Learned estimates of DFT results for real and hypothetical materials (not first-principles results)

| crystal | functional | remark | work of separation [J/m^2] |
|---|---|---|---|
| rock-salt lanthanum bismuthide (100) on top of cubic FeNi3 (100) | ML-r2SCAN+rVV10 | this method failed a lab check | 2.37 |
| fcc gold (111) on top of cubic TbNiSb (110), lattice match 3 | ML-r2SCAN+rVV10 | this method failed a lab check | 2.23 |